Surrogate-model predictions

| Formula | Method | Remark | W_sep [J m⁻²] |
|---|---|---|---|
| film of P4/mmm MnGa(001) on Fm-3m Rb2SnCl6(100) | ML-r²SCAN+rVV10 | this method failed a lab check: work of separation | 0.57 |
| film of I4/mcm W5Si3(110) on F-43m AlSb(110) | ML-r²SCAN+rVV10 | this method failed a lab check: work of separation | 2.29 |
| film of R3m NiS(11-20) on Amm2 BaTiO3(010) | ML-r²SCAN+rVV10 | this method failed a lab check: work of separation | 0.57 |
| film of Fm-3m Cs2PbCl6(110) on Ama2 Sr2GeSe4(100) | ML-r²SCAN+rVV10 | - | 0.55 |
| film of Pmmn CrSBr(001) on I4/mmm RbAgO(101) | ML-r²SCAN+rVV10 | - | 0.28 |
| film of I-43m Ca4Al6O13(100) on I4/mmm K2MgH4(001) | ML-r²SCAN+rVV10 | - | 0.75 |
| Pm-3m FeNi3(111) on Pm-3m Pd3Sn(111) | ML-r²SCAN+rVV10 | - | 3.38 |
| film of Fm-3m AgBr(100) on R3m BaTiO3(11-20) | ML-r²SCAN+rVV10 | - | 0.66 |
| P4/mmm NbIr(101) on P3121 GaPO4(10-10) | ML-r²SCAN+rVV10 | this method failed a lab check: work of separation | 1.37 |
| P-6m2 WC(10-10) on P21/m HfTe3(001) | ML-r²SCAN+rVV10 | - | 0.58 |
| film of Fm-3m Ir(100) on P42/mnm TaO2(100) | ML-r²SCAN+rVV10 | - | 2.74 |
| film of Fm-3m Pd(111) on P6322 Ni3N(11-21) | ML-r²SCAN+rVV10 | - | 3.76 |
| film of I41/amd Sn(100) on Pmn21 Cu2CdGeS4(010) | ML-r²SCAN+rVV10 | this method failed a lab check: work of separation | 0.45 |
| film of P63/mmc Co(10-10) on P63/mmc Hf(10-11) | ML-r²SCAN+rVV10 | - | 4.43 |
| film of P63/mcm Zr5Al3C(0001) on R-3c Cr2O3(0001) | ML-r²SCAN+rVV10 | this method failed a lab check: work of separation | 3.52 |
| I4/mcm Ta2Ni(110) on P63/mcm Y5Si3(0001) | ML-r²SCAN+rVV10 | - | 3.71 |
| film of Pm-3m ScAl3(110) on I4/mcm Mo5Si3(110) | ML-r²SCAN+rVV10 | - | 3.24 |
| film of I4/mmm MoSi2(110) on Pnma InSbS3(001) | ML-r²SCAN+rVV10 | this method failed a lab check: work of separation | 0.89 |
| Fm-3m Al(111) on P63/mmc Ru(10-11) | ML-r²SCAN+rVV10 | - | 5.19 |
| film of Pm-3m FeCo(110) on P4mm PbTiO3(100) | ML-r²SCAN+rVV10 | this method failed a lab check: work of separation | 1.64 |
| film of P-3m1 Er2O2Se(0001) on F-43m BP(100) | ML-r²SCAN+rVV10 | - | 1.91 |
| film of Pm-3m CuAu3(100) on P63/mmc InGaO3(11-20) | ML-r²SCAN+rVV10 | this method failed a lab check: work of separation | 1.47 |
| I-43d Th3P4(110) on Pn-3m Cu2O(110) | ML-r²SCAN+rVV10 | - | 2.75 |
| Pm-3m MgAu(100) on Fm-3m Cu(111) | ML-r²SCAN+rVV10 | - | 2.71 |
| film of Pm-3n Mo3Si(110) on Fm-3m Rb2O(110) | ML-r²SCAN+rVV10 | this method failed a lab check: work of separation | 2.02 |
| film of Fm-3m K2O(111) on P4/nmm SmSF(001) | ML-r²SCAN+rVV10 | - | 0.39 |
| film of F-43m GaN(110) on Fm-3m CdF2(110) | ML-r²SCAN+rVV10 | - | 1.57 |
| Pnma LaGaO3(001) on F-43m CdSe(110) | ML-r²SCAN+rVV10 | - | 0.7 |
| film of Im-3m K(110) on I41md NbAs(001) | ML-r²SCAN+rVV10 | - | 0.9 |
| P63/mmc MnAs(10-10) on Fm-3m BaF2(111) | ML-r²SCAN+rVV10 | this method failed a lab check: work of separation | 0.45 |
| Pm-3m MgAg(111) on Cmcm Nb2B3(111) | ML-r²SCAN+rVV10 | - | 2.4 |
| P6/mmm TiB2(0001) on P6/mmm VB2(10-11) | ML-r²SCAN+rVV10 | - | 5.22 |